ML estimates (not calculations).

Cs2Mo3O10 [C2/c]
functional: ML-r²SCAN
predicted least direct gap slope with log volume: 0.28 eV